{"compound": "ScH2 on ZnO(0001)", "method": "ML-r2SCAN with HSE06 band edges", "remark": "this method failed a lab check", "Schottky barrier height for electrons [eV]": -0.4}
{"compound": "Re2P on top of c-BN (001)", "method": "ML-r2SCAN with HSE06 band edges", "remark": "this method failed a lab check", "Schottky barrier height for electrons [eV]": 3.2}
{"compound": "HfRh on top of ZnS (001)", "method": "ML-r2SCAN with HSE06 band edges", "remark": "this method failed a lab check", "Schottky barrier height for electrons [eV]": 0.9}
{"compound": "Pt7Cu on top of ZnO (0001)", "method": "ML-r2SCAN with HSE06 band edges", "remark": "this method failed a lab check", "Schottky barrier height for electrons [eV]": 1.0}
{"compound": "ScPd on AlGaSb2(001)", "method": "ML-r2SCAN with HSE06 band edges", "remark": "this method failed a lab check", "Schottky barrier height for electrons [eV]": 0.3}
{"compound": "YGa on top of AlGaAs2 (110)", "method": "ML-r2SCAN with HSE06 band edges", "remark": "this method failed a lab check", "Schottky barrier height for electrons [eV]": 0.7}
{"compound": "TiCu on top of AlGaN2 (0001)", "method": "ML-r2SCAN with HSE06 band edges", "remark": "this method failed a lab check", "Schottky barrier height for electrons [eV]": 1.2}
{"compound": "Er3Si5 on top of Ga2AsSb (110)", "method": "ML-r2SCAN with HSE06 band edges", "remark": "this method failed a lab check; 4f levels left out", "Schottky barrier height for electrons [eV]": 0.0}
{"compound": "LaRh3 on In2AsP(001)", "method": "ML-r2SCAN with HSE06 band edges", "remark": "this method failed a lab check", "Schottky barrier height for electrons [eV]": -0.2}
{"compound": "Ni2B on top of β-Ga2O3 (010)", "method": "ML-r2SCAN with HSE06 band edges", "remark": "this method failed a lab check", "Schottky barrier height for electrons [eV]": 0.6}
{"compound": "NbN on top of GaAs (001)", "method": "ML-r2SCAN with HSE06 band edges", "remark": "this method failed a lab check", "Schottky barrier height for electrons [eV]": 0.8}
{"compound": "SnP3 on top of InGaP2 (001)", "method": "ML-r2SCAN with HSE06 band edges", "remark": "this method failed a lab check", "Schottky barrier height for electrons [eV]": 0.8}
{"compound": "NbAu2 on top of 3C-SiC (001)", "method": "ML-r2SCAN with HSE06 band edges", "remark": "this method failed a lab check", "Schottky barrier height for electrons [eV]": 0.5}
{"compound": "RhO2 on top of 6H-SiC (000-1)", "method": "ML-r2SCAN with HSE06 band edges", "remark": "this method failed a lab check", "Schottky barrier height for electrons [eV]": 2.0}
{"compound": "Nb3Pt on top of O-terminated diamond (001)", "method": "ML-r2SCAN with HSE06 band edges", "remark": "this method failed a lab check", "Schottky barrier height for electrons [eV]": 3.2}
{"compound": "V2C on O-terminated diamond(110)", "method": "ML-r2SCAN with HSE06 band edges", "remark": "this method failed a lab check", "Schottky barrier height for electrons [eV]": 3.3}
{"compound": "GdSi on top of Ge (110)", "method": "ML-r2SCAN with HSE06 band edges", "remark": "this method failed a lab check; 4f levels left out", "Schottky barrier height for electrons [eV]": 0.5}
{"compound": "YSn3 on SiGe(110)", "method": "ML-r2SCAN with HSE06 band edges", "remark": "this method failed a lab check", "Schottky barrier height for electrons [eV]": 0.7}
{"compound": "RhSi on GaN(000-1)", "method": "ML-r2SCAN with HSE06 band edges", "remark": "this method failed a lab check", "Schottky barrier height for electrons [eV]": 0.5}
{"compound": "Zr2Pd on top of ZnTe (001)", "method": "ML-r2SCAN with HSE06 band edges", "remark": "this method failed a lab check", "Schottky barrier height for electrons [eV]": 1.1}
{"compound": "BePd on AlN(0001)", "method": "ML-r2SCAN with HSE06 band edges", "remark": "this method failed a lab check", "Schottky barrier height for electrons [eV]": 3.0}
{"compound": "Ti3Cu4 on top of ZnTe (001)", "method": "ML-r2SCAN with HSE06 band edges", "remark": "this method failed a lab check", "Schottky barrier height for electrons [eV]": 1.1}
{"compound": "BePd on top of GaAs (001)", "method": "ML-r2SCAN with HSE06 band edges", "remark": "this method failed a lab check", "Schottky barrier height for electrons [eV]": 0.7}
{"compound": "MoRh3 on GaAs(110)", "method": "ML-r2SCAN with HSE06 band edges", "remark": "this method failed a lab check", "Schottky barrier height for electrons [eV]": 0.6}
{"compound": "Lu3Si5 on top of ZnS (001)", "method": "ML-r2SCAN with HSE06 band edges", "remark": "this method failed a lab check", "Schottky barrier height for electrons [eV]": 0.9}
{"compound": "Ti2Pd on top of AlP (001)", "method": "ML-r2SCAN with HSE06 band edges", "remark": "this method failed a lab check", "Schottky barrier height for electrons [eV]": 0.5}
{"compound": "TiNi2Ga on BP(110)", "method": "ML-r2SCAN with HSE06 band edges", "remark": "this method failed a lab check", "Schottky barrier height for electrons [eV]": 1.4}
{"compound": "TiTe on top of ZnSe (001)", "method": "ML-r2SCAN with HSE06 band edges", "remark": "this method failed a lab check", "Schottky barrier height for electrons [eV]": 0.9}
{"compound": "RhBi on top of 4H-SiC (0001)", "method": "ML-r2SCAN with HSE06 band edges", "remark": "this method failed a lab check", "Schottky barrier height for electrons [eV]": 1.3}
{"compound": "AuCu on top of c-BN (110)", "method": "ML-r2SCAN with HSE06 band edges", "remark": "this method failed a lab check", "Schottky barrier height for electrons [eV]": 2.5}
{"compound": "K on top of H-terminated diamond (111)", "method": "ML-r2SCAN with HSE06 band edges", "remark": "this method failed a lab check", "Schottky barrier height for electrons [eV]": 3.6}
{"compound": "LaIr2 on top of AlN (10-10)", "method": "ML-r2SCAN with HSE06 band edges", "remark": "this method failed a lab check", "Schottky barrier height for electrons [eV]": 3.2}